- hexagonal Bi3Nd5 (P63/mcm): ML-r2SCAN+rVV10 permittivity at 633 nm (ε2) 12.2
- tetragonal CdSb2Si (I-42d), Se_Sb defect, in the growth that favours it most: ML-r2SCAN+rVV10 with HSE06 band edges (remark: further charges may be stable) formation energy with Fermi level at valence band top (charge -1) 2.35 eV
- Sc2Zn4Ir5Pd (P3): ML-r²SCAN Debye temperature 310 K
- tetragonal Co2InTi2 (P4/mbm): ML-r²SCAN permittivity at 633 nm (ε1) 6.5
- Y(0001) on LaInO3(100) (orthorhombic perovskite structure): ML-r2SCAN+rVV10 spacing 1.22 Å
- BaSrMgIrO6 (P-1), at 300 K: ML-r²SCAN lattice thermal diffusivity 0.93 mm²/s
- La3Bi2Al3O12 (Ia-3d), at 300 K: ML-r²SCAN lattice thermal diffusivity 0.95 mm²/s
- rhombohedral Rh4S8Y (R-3m): ML-r²SCAN states at Fermi level 0.508 per eV per atom
- tetragonal IrLi4Sc5 (P4/mmm): ML-r²SCAN mean interband ε2 from 800 to 2500 nm 28.0
- orthorhombic CuPt2Si2Y (Cmmm): ML-r²SCAN resistivity times mean free path along best axis 9.3 ×10⁻¹⁶ Ω m²
- Fm-3m NaI(100) grown on Ibam Ba2ZnSb2(010): ML-r2SCAN+rVV10 shortest distance across 3.28 Å
- NaLi2AcBi2 (P-3m1): ML-r2SCAN+rVV10 electron density of states mass 1.30 m_e
- rhombohedral Cl6MgSrTl2 (R-3): ML-r2SCAN shifted to the HSE06 gap + SOC onset of direct absorption at 10 per μm 5.12 eV
- monoclinic GaYZn11 (C2/m): ML-r²SCAN lowest plasmon 12.8 eV
- rhombohedral Hf3Pd4Zn (R-3m): ML-r²SCAN interband ε2 (2 eV) 8.1
- orthorhombic CoMoRu2 (Cmcm): ML-r²SCAN net moment 0.000 μB per atom
- monoclinic Au6PtSc2 (C2/m): ML-r²SCAN rms Fermi velocity 5.64 ×10⁵ m/s
- tetragonal NbSiW (I4/mmm): ML-r²SCAN daylight through a 10 nm film 18.2 %
- orthorhombic La3Pd2Zn (Cmmm): ML-r²SCAN reflectance (650 nm) 52.5 %
- rhombohedral Ba4Mg5Mn8O27Ti (R3m): ML-r2SCAN+U lead of parallel spins over the best other order -10 meV per magnetic atom
- tetragonal AuScY (P4/nmm): ML-r²SCAN Young's modulus 70 GPa
- monoclinic AlBa3Ge6Pr2Si5 (C2): ML-r²SCAN (remark: 4f moments left out) net moment 0.000 μB per atom
- Mg6Mo11Ir6Rh7 (Cmcm): ML-r²SCAN permittivity at 633 nm (ε1) 1.0
- TiMn6Al6 (Imm2): ML-r²SCAN vibrational free energy (600 K) -96 meV/atom
- Al2NiTe2O2 (P21/m): ML-r2SCAN+rVV10 magnetisation 0.010 T
- tetragonal Bi4Sc5Te (I4/m): ML-r2SCAN+rVV10 interband ε2 (3 eV) 14.1
- tetragonal AlCo2CuMnSi (P4mm): ML-r²SCAN largest atomic moment 3.36 μB
- PtSb2S4 (Pnma): ML-r2SCAN+rVV10 Poisson ratio 0.273
- tetragonal CaGa6Ir (P4/mmm): ML-r²SCAN plasmonic quality −ε1/ε2 at 633 nm 0.27
- cubic Cu2HoIn (Fm-3m): ML-r²SCAN interband ε2 (5 eV) 9.4
- cubic Cu2Fe2LuPr2 (P-43m): ML-r²SCAN interband ε2 (0.75 eV) 52
- CsCl-type potassium fluoride: ML-r²SCAN vibrational free energy (298 K) -22 meV/atom